dibismuth trimolybdenum dodecaoxide in P2_1/c, Mg_{Bi} defect
functional: an ML model of the study of a defect (r2SCAN, against HSE06's band edges)
remark: further charges may be stable
defect formation energy at mid-gap under the most favorable growth conditions: 1.38 eV

monoclinic strontium aluminate, Mg_{Al} defect
functional: ML-r2SCAN with HSE06 band edges
remark: further charges may be stable
(−/0) charge transition level above the VBM: 1.56 eV

amorphous Si94Y6 oxynitride with 62% N
functional: ML-r²SCAN
remark: a learned potential made the glass
DC dielectric constant: 7.7

MnFe3Sn2As3O18 in C2/c, at 300 K
functional: ML-r2SCAN+U
lattice thermal conductivity κ_l in the absence of isotopic disorder: 5.1 W/mK

LaSm3Cr4O12 (lanthanum samarium chromium oxide) in Pm
functional: ML-r2SCAN+U
G: 102 GPa

ordered Hf0.75Ti0.25O2 in I-42m, V_{Hf} defect, in the growth that favours it most
functional: ML-r2SCAN with HSE06 band edges
remark: further charges may be stable
formation energy (E_F = E_g/2): 2.27 eV

Fe3Co on amorphous ZrO2
functional: ML-r²SCAN
remark: a learned potential made the glass
unrelaxed W_sep: 2.27 J m⁻²

Au-Be compound Au4Be3 in Im-3m
functional: ML-r²SCAN
predicted E_g: 0.00 eV

V4Ta2Ge5 (vanadium tantalum germanide) in C2/m
functional: ML-r²SCAN
bulk modulus B: 153 GPa

F-43m GaSb(110) on top of P4_2/mnm TiO2(100)
functional: ML-r2SCAN+rVV10
remark: this method failed a lab check
W_sep: 0.39 J m⁻²

amorphous B47N40Ga13 at 2.272 g/cm³
functional: ML-r2SCAN+rVV10
remark: a learned potential made the glass
Young modulus: 179 GPa

amorphous 62ZnO·27WO3·11SiO2
functional: ML-r2SCAN+rVV10
remark: a learned potential made the glass
ΔE_f: -2.03 eV/atom

interface between ScPd3 and InP(001)
functional: ML-r2SCAN with HSE06 band edges
remark: this method failed a lab check
n-type SBH: 0.27 eV

Al in P63/mmc, dilute Ti solute
functional: ML-r²SCAN
enthalpy of solution from the pure element: -1.07 eV

SrCa2Al2Si3O12 in I4/mmm
functional: ML-r²SCAN
predicted E_g: 5.60 eV

Ga3Co6Te4Ir3S8 in I-42m
functional: ML-r2SCAN+rVV10
predicted E_g: 0.17 eV

CaGa4CuSe6 (calcium gallium copper selenide) in P-1
functional: ML-HSE
predicted E_g: 1.82 eV

Sc3TiP4 in P63/mmc
functional: ML-GGA-PBEsol
formation energy from the elements: -1.43 eV/atom

Li3PO4(010) (lithiophosphate structure)/Sb(0001) interface
functional: ML-r2SCAN+rVV10 with HSE06 band edges
n-type SBH: 5.03 eV

Cs5BiTaO3 (cesium bismuth tantalum oxide) in R3, (11-23) face
functional: ML-r²SCAN
E_vac − E_F: 1.84 eV

Pnma GdScO3(001) deposited on P-4m2 Ga2AsP(112) [zincblende (110)]
functional: ML-r2SCAN+rVV10 with HSE06 band edges
remark: 4f levels left out
valence band lineup (film measured from the substrate): -2.61 eV

ZnSi3ON4 in Cc
functional: ML-r²SCAN
clamped-ion permittivity ε_∞ computed with the r2SCAN functional: 3.84

Tl2Rh2SnO6 (thallium rhodium tin oxide) in P-31m
functional: ML-r²SCAN
predicted E_g: 1.40 eV

NaSrGaF6 (sodium strontium gallium fluoride) in P-31c
functional: ML-r²SCAN
hole effective mass: 27.0 m0